# Estimates from a network trained on simulations for materials that may not exist

With an ML model of a dielectric-dependent hybrid + SOC, we obtain for the β-(In0.25Ga0.75)2O3/β-Al0.5In0.25Ga1.25O3 heterojunction, strained to β-Ga2O3 (001) (remark: this method failed a lab check) an Ec(β-Al0.5In0.25Ga1.25O3) - Ec(β-In0.5Ga1.5O3) of 0.5 eV.
With an ML model of a dielectric-dependent hybrid + SOC, we obtain for the K0.5Na0.5TaO3/KTaO3 heterojunction, strained to LaGaO3 (001) (remark: this method failed a lab check) an Ec(KTaO3) - Ec(K0.5Na0.5TaO3) of -0.2 eV.
With an ML model of a dielectric-dependent hybrid + SOC, we obtain for the KNb0.5Sb0.5O3/KTaO3 heterojunction, strained to K0.5Ag0.5SbO3 (001) (remark: this method failed a lab check) an Ec(KTaO3) - Ec(KNb0.5Sb0.5O3) of -0.7 eV.
Calculations on the Sr0.5Ca0.5SnO3/SrSn0.5Ti0.5O3 heterojunction, strained to Sr0.5Pb0.5Zr0.5Ti0.5O3 (001) with an ML model of a dielectric-dependent hybrid + SOC (remark: this method failed a lab check) yield an Ec(SrSn0.5Ti0.5O3) - Ec(Sr0.5Ca0.5SnO3) of 1.0 eV.